Estimates, from a fitted model

# ML-estimated shear modulus [GPa]; ML-estimated thermal conductivity [W/(cm K)]; ML-estimated Debye temperature [kelvin]; ML-estimated volume per atom [Å³ per atom]; ML-estimated Young's modulus [gigapascals]
Cd$_{0.94}$Sr$_{0.06}$O (cadmium strontium oxide): 46 0.0408 337 13.47 119
Rb$_{8}$Sn$_{2}$GeO$_{10}$: 16 0.0116 238 20.3 42.9
Na$_{6}$Tl$_{2}$C$_{3}$O$_{12}$: 23 0.0159 322 12.38 57
Yb$_{6}$FeO$_{12}$ (ytterbium iron oxide): 61 0.0310 375 12.61 162
AgZrV: 47 0.188 292 17.95 127
NbC$_{0.9702}$Ir$_{0.0098}$: 200 0.62 776 11.04 469
Tb$_{3}$Y$_{2}$ intermetallic: 22 0.083 185 32.4 56
V2Te3: 30 0.0195 215 22.9 76